Machine-learning estimates, not calculations

4H-SiC, As on the Si sublattice directly beside a single Mg atom replacing Si / ML-HSE06 / binding energy (positive if they attract) (As_Si(+1) + Mg_Si(0) → As_Si–Mg_Si(+1)) 0.17 eV
monoclinic ZrO2 [P21/c], Ba substituting for Zr with Cd substituting for Zr as its nearest neighbour / ML-predicted HSE06 / binding energy associated with Ba_Zr(0) + Cd_Zr(-2) → Ba_Zr–Cd_Zr(-2) 1.24 eV
α-Al2O3, Na on Al's site next to interstitial N / estimated HSE06 / binding energy for E_F pinned at the valence band's top 0.8 eV
monoclinic HfO2, W on Hf's site next to interstitial Cu / ML-HSE06 / binding energy at E_F = mid-gap 0.16 eV